Values estimated by a neural network for known or invented materials (not simulated directly)

We ran ML-r2SCAN on the uranium calcium phosphide U4Ca5P10 in P-1 and found that its volume is 24 Å3/atom. When the thallium molybdenum fluoride TlMoF4 in Cmc21 is calculated with ML-r2SCAN+U, the volume is 17 Å3/atom. We ran ML-r2SCANh on KTlS2 in Pna21 and found that its volume is 31 Å3/atom. When the tantalum lanthanum sulfide TaLa3S8 in R-3m is calculated with ML-r2SCAN+rVV10, the volume is 25 Å3/atom.